Surrogate-model predictions

{"formula": "WSe2(0001)/Mg4Ta2O9(0001) stack", "xc": "estimated r2SCAN+rVV10", "work of separation [J m-2]": 0.41}
{"formula": "Lu(10-10)/V(110) stack", "xc": "estimated r2SCAN+rVV10", "work of separation [J m-2]": 3.58}
{"formula": "SrCN2(01-12)/ZnO(11-20) stack", "xc": "estimated r2SCAN+rVV10", "work of separation [J m-2]": 0.94}
{"formula": "body-centered cubic W(110)/YbIn(111) stack", "xc": "estimated r2SCAN+rVV10", "work of separation [J m-2]": 2.99}
{"formula": "Mg(0001) on Ga2O3(100) (β-gallia structure)", "xc": "estimated r2SCAN+rVV10", "remark": "this method failed a lab check: a work of adhesion's change between two substrates", "work of separation [J m-2]": 0.72}
{"formula": "Sc(0001) on Si-ended RuSi(111) (caesium chloride structure)", "xc": "estimated r2SCAN+rVV10", "remark": "this method has passed no lab check, and failed one on pairs that react", "work of separation [J m-2]": 3.86}
{"formula": "NiS(11-20)/PbF2(111) stack", "xc": "estimated r2SCAN+rVV10", "remark": "this method failed a lab check: work of separation", "work of separation [J m-2]": 0.54}
{"formula": "Fm-3m Pd(100) on Pa-3 RuTe2(100)", "xc": "estimated r2SCAN+rVV10", "remark": "this method failed a lab check: work of separation", "work of separation [J m-2]": 2.45}
{"formula": "MgAu(100)/Ba2Nb5O9(001) stack", "xc": "estimated r2SCAN+rVV10", "work of separation [J m-2]": 1.39}
{"formula": "Pt(100)/SnTe(110) stack", "xc": "estimated r2SCAN+rVV10", "remark": "this method failed a lab check: work of separation", "work of separation [J m-2]": 2.32}
{"formula": "ZnSe(110)/InGaAs2(112) [zincblende (110)] stack", "xc": "estimated r2SCAN+rVV10", "work of separation [J m-2]": 1.23}
{"formula": "CuZn(110) on ScPO4(100) (zircon structure)", "xc": "estimated r2SCAN+rVV10", "remark": "this method failed a lab check: a work of adhesion's change between two substrates", "work of separation [J m-2]": 0.59}
{"formula": "P-1 Nb2Se9(010) on P63mc InN(11-20)", "xc": "estimated r2SCAN+rVV10", "work of separation [J m-2]": 1.01}
{"formula": "V6Si5(011)/PtGe2(101) stack", "xc": "estimated r2SCAN+rVV10", "work of separation [J m-2]": 2.54}
{"formula": "FeNi3(110)/CoCr2O4(110) stack", "xc": "estimated r2SCAN+rVV10", "remark": "this method failed a lab check: work of separation", "work of separation [J m-2]": 1.8}
{"formula": "CoB(001)/OsAs2(010) stack", "xc": "estimated r2SCAN+rVV10", "remark": "this method failed a lab check: work of separation", "work of separation [J m-2]": 3.02}